ML-r2SCAN+rVV10 with HSE06 band edges gives a film of Pmna PdP₂O₆ (010) on F4̄3m InSb (110) a valence band offset (PdP₂O₆ relative to InSb) of -2.28 eV.
ML-r2SCAN+rVV10 with HSE06 band edges predicts that a film of I4/mmm CaO₂ (001) on I222 Ag₂BaSnS₄ (001) has a valence band offset (CaO₂ relative to Ag₂BaSnS₄) of -1.48 eV.
ML-r2SCAN+rVV10 with HSE06 band edges predicts that a film of R3̄m Bi₂Te₃ (0001) on I222 Ag₂BaSnS₄ (010) has a valence band offset (Bi₂Te₃ relative to Ag₂BaSnS₄) of -0.12 eV.
ML-r2SCAN+rVV10 with HSE06 band edges gives P42/nmc ZrO2(001) on Pnma Sb2S3(100) a valence band offset (ZrO₂ relative to Sb₂S₃) of -2.60 eV.
ML-r2SCAN+rVV10 with HSE06 band edges gives a film of P31c Si₃N₄ (101̄0) on F4̄3m ScPdSb (110), lattice match 2 a valence band offset (Si₃N₄ relative to ScPdSb) of -2.51 eV.
ML-r2SCAN+rVV10 with HSE06 band edges predicts that Fm-3m NaI(110) on R-3m Sb2Te3(0001) has a valence band offset (NaI relative to Sb₂Te₃) of -1.34 eV.
ML-r2SCAN+rVV10 with HSE06 band edges gives a film of P3̄m1 HfS₂ (0001) on P3̄m1 CaMg₂As₂ (0001) a valence band offset (HfS₂ relative to CaMg₂As₂) of -1.51 eV.
ML-r2SCAN+rVV10 with HSE06 band edges gives I-42d AgAlSe2(110) on Fd-3m La2Zr2O7(110) a valence band offset (AgAlSe₂ relative to La₂Zr₂O₇) of 1.90 eV.